ordered TlBr2.25Cl0.75 (space group #2), at T = 300 K by ML-r2SCAN+rVV10 -> off-diagonal contribution to lattice thermal conductivity in percent 42.5
CaSb4As6OsPt4 (space group P21/c), at 300 K by ML-DFT (r2SCAN) -> off-diagonal contribution to lattice thermal conductivity in percent 3.0
Ca20Sb10S3O2 (space group Amm2), at 300 K by ML-r2SCAN+rVV10 -> off-diagonal contribution to lattice thermal conductivity in percent 18.2
K3CaMg3AlF14 (space group #166), at T = 300 K by ML-DFT (r2SCAN) -> off-diagonal contribution to lattice thermal conductivity in percent 31.8
Ca2PH (space group #59), at T = 300 K by ML-DFT (r2SCAN) -> off-diagonal contribution to lattice thermal conductivity in percent 2.5
Sc2GeS5 (space group Imm2), at 300 K by ML-r2SCAN+rVV10 -> off-diagonal contribution to lattice thermal conductivity in percent 2.0
lithium indium telluride (space group #122), at T = 300 K by ML-r2SCAN+rVV10 -> off-diagonal contribution to lattice thermal conductivity in percent 1.6
Rb2MoO3(IrO3) (space group #62), at T = 300 K by ML-DFT (r2SCAN) -> off-diagonal contribution to lattice thermal conductivity in percent 24.2
Tl3InO3 (space group #176), at T = 300 K by ML-DFT (r2SCAN) -> off-diagonal contribution to lattice thermal conductivity in percent 17.2
Sr2La2NiTe2O12 (space group #148), at T = 300 K by ML-r2SCAN+U -> off-diagonal contribution to lattice thermal conductivity in percent 15.5
La2TiWO7Cl2 (space group #2), at T = 300 K by ML-DFT (r2SCAN) -> off-diagonal contribution to lattice thermal conductivity in percent 15.4
Na8GeP4 (space group Fd-3m), at 300 K by ML-DFT (r2SCAN) -> off-diagonal contribution to lattice thermal conductivity in percent 22.6
Lu2Se2S (space group #9), at T = 300 K by ML-r2SCAN+rVV10 -> off-diagonal contribution to lattice thermal conductivity in percent 3.2
AuO (space group #14), at T = 300 K by ML-DFT (r2SCAN) -> off-diagonal contribution to lattice thermal conductivity in percent 0.7
ordered Ba0.5Ca0.5F2 (space group #36), at T = 300 K by ML-DFT (r2SCAN) -> off-diagonal contribution to lattice thermal conductivity in percent 30.2
Cs3AsO4 (space group P63), at 300 K by ML-DFT (r2SCAN) -> off-diagonal contribution to lattice thermal conductivity in percent 35.7
InTeBr (space group #14), at T = 300 K by ML-r2SCAN+rVV10 -> off-diagonal contribution to lattice thermal conductivity in percent 11.4
Y3NbO7 (space group P-1), at 300 K by ML-DFT (r2SCAN) -> off-diagonal contribution to lattice thermal conductivity in percent 27.8
strontium pyroniobate (space group #12), at T = 300 K by ML-DFT (r2SCAN) -> off-diagonal contribution to lattice thermal conductivity in percent 9.4
MnSb2S4 (space group Pnma), at 300 K by ML-r2SCAN+rVV10 -> off-diagonal contribution to lattice thermal conductivity in percent 17.2
Al5AgBi2Pb5S16 (space group #160), at T = 300 K by ML-r2SCAN+rVV10 -> off-diagonal contribution to lattice thermal conductivity in percent 42.5
NaLiBaGeS4 (space group I-4), at 300 K by ML-r2SCAN+rVV10 -> off-diagonal contribution to lattice thermal conductivity in percent 9.9
SrMg(TeO4)2 (space group #148), at T = 300 K by ML-DFT (r2SCAN) -> off-diagonal contribution to lattice thermal conductivity in percent 27.8
Ca6BiAl(BO3)6 (space group #148), at T = 300 K by ML-DFT (r2SCAN) -> off-diagonal contribution to lattice thermal conductivity in percent 34.1
magnesium silicon phosphide (space group #122), at T = 300 K by ML-DFT (r2SCAN) -> off-diagonal contribution to lattice thermal conductivity in percent 1.1
Ca4Zn4P8S21O7 (space group #1), at T = 300 K by ML-DFT (r2SCAN) -> off-diagonal contribution to lattice thermal conductivity in percent 36.8
Ba8Bi2PbO11 (space group #52), at T = 300 K by ML-DFT (r2SCAN) -> off-diagonal contribution to lattice thermal conductivity in percent 30.7
CdFeCrO4 (space group #74), at T = 300 K by ML-r2SCAN+U -> off-diagonal contribution to lattice thermal conductivity in percent 3.0
Ba2Mg2Sb3 (space group #12), at T = 300 K by ML-r2SCAN+rVV10 -> off-diagonal contribution to lattice thermal conductivity in percent 4.5
LaSc3Cr4B8O24 (space group P21/c), at 300 K by ML-r2SCAN+U -> off-diagonal contribution to lattice thermal conductivity in percent 9.3
Mn3(CaO4)2 (space group P312), at 300 K by ML-r2SCAN+U -> off-diagonal contribution to lattice thermal conductivity in percent 3.0
LiLuHgTe3 (space group #63), at T = 300 K by ML-r2SCAN+rVV10 -> off-diagonal contribution to lattice thermal conductivity in percent 13.8